# Learned estimates of DFT results for known or invented materials (not calculations)

| compound | space group | functional | electron band mass [m_e] |
|---|---|---|---|
| ScAsSe2O6F2 | P21/c | ML-r2SCAN | 2.9 |
| Cr3O13P3Sr | P21/m | ML-r²SCAN+U | 4.1 |
| BrClMo2O4Pr2S4 | P-1 | ML-r2SCAN | 2.71 |
| LiNa3Pu2S6 | P1 | ML-r2SCAN | 13.6 |
| InPSe3Te | P-1 | ML-r²SCAN+rVV10 | 0.70 |
| Co2FeO6Os | R3 | ML-r²SCAN+U | 3.4 |
| Al3GeLiSb2 | Imm2 | ML-r2SCAN | 0.34 |
| Br2ClKMg | P21/m | ML-r²SCAN+rVV10 | 0.37 |
| Br8PtS2 | P21/c | ML-r²SCAN+rVV10 | 2.01 |
| AgCo3NiO11Y2 | Pm | ML-r²SCAN+U | 2.75 |
| Nb2Np3O15Pb3V | C2/m | ML-r²SCAN+U | 3.5 |
| Hg6Li2NiP18 | P21212 | ML-r2SCAN | 0.59 |